Neural-network predictions.

[ML-DFT-r2SCAN] Os3W gate electrode on a-SiO2 (remark: a learned potential made the glass; this method failed a lab check): effective work function = 4.5 eV
[ML-DFT-r2SCAN] Ta3Ni gate electrode on a-HfO2, interfacial oxygen 4.5 nm⁻² (remark: a learned potential made the glass; this method failed a lab check): effective work function = 4.0 eV
[ML-DFT-r2SCAN] BiMg gate electrode on a-HfSiO4 (remark: a learned potential made the glass; this method failed a lab check): effective work function = 3.8 eV
[ML-DFT-r2SCAN] largely disordered NiSr on amorphous Al2O3 (remark: a learned potential made the glass; this method failed a lab check): effective work function = 3.2 eV
[ML-DFT-r2SCAN] Mo3Ga gate electrode on a-SiO2 (remark: a learned potential made the glass; this method failed a lab check): effective work function = 4.2 eV
[ML-DFT-r2SCAN] MoNi on amorphous HfO2 (remark: a learned potential made the glass; this method failed a lab check): effective work function = 4.1 eV
[ML-DFT-r2SCAN] largely disordered Sc3W gate electrode on a-HfO2 (remark: a learned potential made the glass; this method failed a lab check): effective work function = 3.4 eV
[ML-DFT-r2SCAN] Mo3Sr on amorphous SiO2 (remark: a learned potential made the glass; this method failed a lab check): effective work function = 3.0 eV
[ML-DFT-r2SCAN] crystalline NbTaC2 gate electrode on a-ZrO2, interfacial oxygen 7 nm⁻² (remark: a learned potential made the glass; this method failed a lab check): effective work function = 3.9 eV
[ML-DFT-r2SCAN] RuSn on amorphous Al2O3 with 4.5 O/nm² between them (remark: a learned potential made the glass; this method failed a lab check): effective work function = 5.1 eV
[ML-DFT-r2SCAN] crystalline NbWC2 gate electrode on a-Al2O3 (remark: a learned potential made the glass; this method failed a lab check): effective work function = 4.1 eV
[ML-DFT-r2SCAN] LaTi gate electrode on a-ZrO2 (remark: a learned potential made the glass; this method failed a lab check): effective work function = 3.6 eV
[ML-DFT-r2SCAN] AlLa gate electrode on a-ZrO2 (remark: a learned potential made the glass; this method failed a lab check): effective work function = 3.6 eV
[ML-DFT-r2SCAN] crystalline Zr3RuN4 on amorphous HfO2 with 4.5 O/nm² between them (remark: a learned potential made the glass; this method failed a lab check): effective work function = 4.5 eV
[ML-DFT-r2SCAN] crystalline Ti3ZrN4 on amorphous SiO2 (remark: a learned potential made the glass; this method failed a lab check): effective work function = 3.4 eV
[ML-DFT-r2SCAN] crystalline Zr3Nb on amorphous Al2O3 (remark: a learned potential made the glass; this method failed a lab check): effective work function = 3.7 eV
[ML-DFT-r2SCAN] crystalline Zr3Hf on amorphous ZrO2 (remark: a learned potential made the glass; this method failed a lab check): effective work function = 3.6 eV
[ML-DFT-r2SCAN] crystalline ZrC gate electrode on a-SiO2 (remark: a learned potential made the glass; this method failed a lab check): effective work function = 4.1 eV
[ML-DFT-r2SCAN] CdRh on amorphous Al2O3 (remark: a learned potential made the glass; this method failed a lab check): effective work function = 4.0 eV
[ML-DFT-r2SCAN] crystalline RuTc gate electrode on a-HfO2, interfacial oxygen 2 nm⁻² (remark: a learned potential made the glass; this method failed a lab check): effective work function = 4.5 eV
[ML-DFT-r2SCAN] crystalline PdLu gate electrode on a-HfSiO4 (remark: a learned potential made the glass; this method failed a lab check): effective work function = 3.8 eV
[ML-DFT-r2SCAN] largely disordered Mo3La on amorphous Al2O3 (remark: a learned potential made the glass; this method failed a lab check): effective work function = 3.4 eV
[ML-DFT-r2SCAN] Au3Sc gate electrode on a-HfSiO4 (remark: a learned potential made the glass; this method failed a lab check): effective work function = 4.2 eV
[ML-DFT-r2SCAN] crystalline AlPb gate electrode on a-ZrO2, interfacial oxygen 7 nm⁻² (remark: a learned potential made the glass; this method failed a lab check): effective work function = 3.9 eV